Estimates for ideal, clean interfaces

When Pnnm CaBr₂(110) on a P3̄m1 Nd₂O₂S(0001) substrate is calculated with estimated r2SCAN+rVV10, the work of separation is 0.36 J m-2.

We ran estimated r2SCAN+rVV10 on Fm3̄m YSb(100) on a P2₁2₁2₁ BaGeO₃(001) substrate (remark: this method failed a lab check: work of separation) and found that its work of separation is 1 J m-2.

We ran estimated r2SCAN+rVV10 on Fm3̄m LaSb(100) on a Fm3̄m Rh(111) substrate and found that its work of separation is 2.68 J m-2.

When Pm-3m RuAl(111) on Cmcm TiSi2(021) is calculated with estimated r2SCAN+rVV10, the work of separation is 4.91 J m-2.

When Fm-3m TaC(100) on Pnma CaZrO3(100) is calculated with estimated r2SCAN+rVV10 (remark: this method failed a lab check: work of separation), the work of separation is 1.83 J m-2.

We ran estimated r2SCAN+rVV10 on P6/mmm LaGa₂(0001) on a Pm3̄m NdZn(110) substrate and found that its work of separation is 2.35 J m-2.

When Y(0001) bonded to KBr(001) is calculated with estimated r2SCAN+rVV10 (remark: this method failed a lab check: a work of adhesion's change between two substrates), the work of separation is 0.44 J m-2.

We ran estimated r2SCAN+rVV10 on Fm-3m LiF(100) on Pm-3m ScF3(100) and found that its work of separation is 0.24 J m-2.

We ran estimated r2SCAN+rVV10 on I4/mcm Co₂B(101) on a Fddd TiSi₂(001) substrate and found that its work of separation is 4.1 J m-2.

We ran estimated r2SCAN+rVV10 on P6₃/mmc Tb(101̄0) on a R3̄c InBO₃(101̄4) substrate (remark: this method failed a lab check: work of separation) and found that its work of separation is 3.14 J m-2.

When Pbam Bi₂Al₄O₉(010) on a P4mm BaTiO₃(110) substrate is calculated with estimated r2SCAN+rVV10, the work of separation is 0.64 J m-2.

We ran estimated r2SCAN+rVV10 on P21/m Ir4Si5(001) on Pbcn MgTe2O5(010) (remark: this method failed a lab check: work of separation) and found that its work of separation is 2.05 J m-2.

We ran estimated r2SCAN+rVV10 on Pb(001) bonded to polar orthorhombic hafnia-type ZrO₂(110) (remark: this method failed a lab check: a work of adhesion's change between two substrates) and found that its work of separation is 0.59 J m-2.

When Pm-3m VTc(100) on P4/mmm Sr2Nb5O9(001) is calculated with estimated r2SCAN+rVV10, the work of separation is 4.21 J m-2.

We ran estimated r2SCAN+rVV10 on R3̄m Th₃N₄(0001) on a F4̄3m GaAs(111)B substrate and found that its work of separation is 1.34 J m-2.

We ran estimated r2SCAN+rVV10 on Pm3̄m Ba₃SnO(111) on a P3̄m1 TiTe₂(0001) substrate and found that its work of separation is 1.34 J m-2.

When P4/mmm CoPt(101) on a Pnnm NiSb₂(010) substrate is calculated with estimated r2SCAN+rVV10, the work of separation is 2.01 J m-2.

When P6/mmm TaB₂(101̄1) on a C2/m SrBi₂O₄(100) substrate is calculated with estimated r2SCAN+rVV10 (remark: this method failed a lab check: work of separation), the work of separation is 0.73 J m-2.

When P21/m TiS3(10-1) on R-3c Ga2O3(01-12) is calculated with estimated r2SCAN+rVV10, the work of separation is 0.55 J m-2.

We ran estimated r2SCAN+rVV10 on Fm3̄m Ir₂P(111) on a Pnma Pt₂Ge₃(001) substrate and found that its work of separation is 2.75 J m-2.

We ran estimated r2SCAN+rVV10 on P2₁/c TaON(100) on a Fm3̄m NaF(100) substrate and found that its work of separation is 0.34 J m-2.

When I4̄2d CdGeAs₂(110) on an I4̄2d CdSiAs₂(110) substrate is calculated with estimated r2SCAN+rVV10, the work of separation is 1.37 J m-2.

When Im3̄m W(111) on a Fm3̄m Co(100) substrate is calculated with estimated r2SCAN+rVV10, the work of separation is 5.03 J m-2.

When Ni(111) on In2O3(0001) (corundum structure) is calculated with estimated r2SCAN+rVV10 (remark: this method failed a lab check: a work of adhesion's change between two substrates), the work of separation is 1.58 J m-2.

When P6/mmm TiB₂(101̄2) on a Pm3̄m LaCd(100) substrate is calculated with estimated r2SCAN+rVV10, the work of separation is 2.99 J m-2.

We ran estimated r2SCAN+rVV10 on Fm3̄m Rb₂PtCl₆(111) on a R3̄m B₆P(011̄2) substrate and found that its work of separation is 1.16 J m-2.

We ran estimated r2SCAN+rVV10 on Pm3̄n Mo₃Ga(100) on a C2/c LiTa₃O₈(110) substrate (remark: this method failed a lab check: work of separation) and found that its work of separation is 1.45 J m-2.

We ran estimated r2SCAN+rVV10 on P2₁/m Nb₂Se₃(101̄) on a Fm3̄m Al(100) substrate and found that its work of separation is 0.74 J m-2.

When Pnnm FeSe2(101) on P63/mmc YCuO2(11-20) is calculated with estimated r2SCAN+rVV10, the work of separation is 0.77 J m-2.

We ran estimated r2SCAN+rVV10 on P213 PtAl(110) on Fd-3m MgCu2(100) and found that its work of separation is 2.91 J m-2.

We ran estimated r2SCAN+rVV10 on Im-3m Na(110) on Fm-3m Mg2Ge(110) (remark: this method failed a lab check: work of separation) and found that its work of separation is 0.77 J m-2.

When P2₁/c Pt₅Se₄(001) on a Cmmm Ta₅B₆(010) substrate is calculated with estimated r2SCAN+rVV10, the work of separation is 2.18 J m-2.